# Values estimated by a neural network for real and hypothetical materials (not first-principles results)

W$_{3}$Ti/a-SiO$_{2}$ gate stack by ML-r2SCAN meta-GGA (remark: a learned potential made the glass; this method failed a lab check) -> metal gate effective work function 3.97 eV
largely disordered HfPb/a-HfO$_{2}$ gate stack, interfacial oxygen 7 nm⁻² by ML-r2SCAN meta-GGA (remark: a learned potential made the glass; this method failed a lab check) -> metal gate effective work function 3.93 eV